# Neural-network predictions for possibly hypothetical materials (not first-principles results)

When a Rb-on-As antisite defect in Rb2AsS3 (space group C2/m) is calculated with ML-DD-RSH-CAM (remark: further charges may be stable), the transition level above valence band (0/-1) is 2.37 eV.

We ran ML-DD-RSH-CAM on Cl incorporated on the S sublattice in CaLaGa3S7 (space group P21) (remark: further charges may be stable) and found that its transition level above valence band (0/-1) is 3.06 eV.

When N on O's site in Ba3(BO3)As (space group P63/mmc) is calculated with ML-r²SCAN with HSE06 band edges (remark: further charges may be stable), the transition level above valence band (0/-1) is 0.56 eV.

We ran ML-HSE06 on interstitial Li in Li4CaP2 (space group R-3m) (remark: further charges may be stable) and found that its transition level above valence band (0/-1) is 1.87 eV.